Estimates from a network trained on simulations for materials that may not exist.

formula, symmetry, method, result
CuNi3P4Sr2, "P-4m2, No. 115", ML-r2SCAN, vm 3.71 km/s
"In0.25Ga0.75As0.4375P0.5625–Al0.3125Ga0.6875As0.4375Sb0.5625 heterointerface, strained to AlAs0.3125P0.6875 (001)", -, ML-HSE06 + SOC, estimated energy gap of the first layer 1.71 eV
In2O2Ru3, "R-3m, No. 166", ML-r2SCAN, interband part of Im ε(ω) at a photon energy of 1.25 eV 26.3
CaCd2O3, "P-3m1, No. 164", ML-HSE06, bandgap calculated with spin–orbit coupling (SOC) 2.46 eV